# ML estimates for real and hypothetical materials (not calculations)

Within ML-r²SCAN+rVV10, monoclinic Ag$_{2}$NaKTe$_{2}$ (space group C2/m, #12) is found to have a bulk modulus of 27 GPa.
triclinic VTaSbTe$_{6}$ (space group P1, #1) was studied in ML-HSE06, where its estimated band gap equals 0.0 eV.
a Ba$_{2}$ZrS$_{4}$(001) (I4/mmm)/MoSe$_{2}$(0001) (P6$_{3}$/mmc) stack, lattice match 2 was studied in ML-r²SCAN+rVV10 (remark: this method failed a lab check), where its work of separation equals 0.3 J/m².
Within ML-HSE06, trigonal Ti$_{16}$MgBa$_{7}$O$_{48}$ (space group P31m, #157) is found to have an estimated band gap of 3.8 eV.
the (010) orthorhombic PtGa surface (space group Cmcm, #63) was studied in ML-BEEF-vdW, on RPBE's structures, where its adsorption energy of O by BEEF-vdW equals 0.9 eV.
TaIr6Al (space group P4/mmm) was studied in ML-r²SCAN, where its bulk modulus equals 323 GPa.
Within ML-r²SCAN, crystalline Zr3Si on amorphous HfO2 with 2 O/nm² between them (remark: a learned potential made the glass; this method failed a lab check) is found to have an effective work function of 3.6 eV.
1L α-In$_{2}$Se$_{3}$ (octahedral In down) in contact with RhTe$_{2}$ was studied in ML-r²SCAN+rVV10, where its unrelaxed work of separation equals 0.3 J/m².
Within ML-r²SCAN, WB2 on AlGaN2(0001) is found to have an interface energy of 1.1 J/m².
Within ML-r²SCAN, non-crystalline Co$_{57}$B$_{29}$Nb$_{14}$ (remark: a learned potential made the glass; the modulus is about 15% above a fully relaxed glass's) is found to have a Young's modulus of 208 GPa.
Within ML-r²SCAN+rVV10, bilayer TlF(H2O)2 (remark: this method failed a lab check) is found to have a work of separation of 0.50 J/m².
Within ML-r²SCAN, the (0001) rhombohedral La$_{2}$SiO surface (space group R$\bar{3}$m, #166) is found to have a work function of 2.7 eV.
Within ML-r²SCAN+rVV10, C5H9ErN2O8 (space group C2221) (remark: without LO-TO splitting) is found to have a highest zone-center phonon frequency of 3549 cm-1.
Within ML-r²SCAN with HSE06 band edges, magnesium replacing aluminum (Mg$_{Al}$) in orthorhombic AlZn$_{2}$O$_{2}$N (space group Cmc2$_{1}$, #36) (remark: further charges may be stable) is found to have a transition level above valence band (0/-1) of 1.5 eV.
Within ML-r²SCAN+rVV10, trigonal Sn$_{3}$Ni$_{2}$MgLiBa (space group P3m1, #156) is found to have a bulk modulus of 59 GPa.
Ge$_{22}$As$_{14}$Te$_{52}$Se$_{12}$ glass was studied in ML-r²SCAN with HSE06's shift (remark: a learned potential made the glass; this method failed a lab check), where its estimated Tauc gap equals 0.7 eV.
Within ML-r²SCAN, tetragonal In$_{2}$Ni$_{2}$Rh$_{4}$C (space group P4/mmm, #123) is found to have a plasma frequency of 2.8 eV.
rhombohedral AuSr$_{2}$Te (space group R3m, #160) was studied in ML-r²SCAN+rVV10, where its bulk modulus equals 33 GPa.
amorphous B79Ti21 oxide was studied in ML-r²SCAN with HSE06's shift (remark: a learned potential made the glass; this method failed a lab check), where its estimated Tauc gap equals 4.8 eV.
the (211) tetragonal Fe$_{2}$Mo$_{2}$Y surface (space group I4/mmm, #139) was studied in ML-r²SCAN, where its work function equals 3.7 eV.
83.5GeO$_{2}$-13.4TiO$_{2}$-3.1La$_{2}$O$_{3}$ glass (mol%) was studied in ML-r²SCAN+rVV10 (remark: a learned potential made the glass), where its formation energy equals -2.0 eV/atom.
Within ML-r²SCAN, monoclinic SnInNb (space group P2$_{1}$/c, #14) is found to have an estimated band gap of 0.0 eV.
orthorhombic Pd$_{15}$Bi$_{6}$Cu$_{11}$Al$_{2}$Dy$_{2}$ (space group Fmm2, #42) was studied in ML-r²SCAN, where its plasma frequency equals 3.3 eV.
the K$_{0.5}$Na$_{0.5}$NbO$_{3}$/NaTaO$_{3}$ heterojunction, coherently strained to (001)-oriented KTa$_{0.75}$Sb$_{0.25}$O$_{3}$ was studied in an ML model of a dielectric-dependent hybrid+SOC (remark: this method failed a lab check), where its hole barrier from the first layer into the second equals 0.2 eV.